Q: What does ML-r2SCAN give for tetragonal Fe₂Rh₄BiAu [P4/mmm, No. 123]?
A: The 66 component of the elastic stiffness tensor in Voigt notation is 55 GPa.

Q: What does ML-r2SCAN give for hexagonal V₃Co₂Ga₄ [P-6, No. 174]?
A: The crystallographic density D_x is 7.7 g/cm3.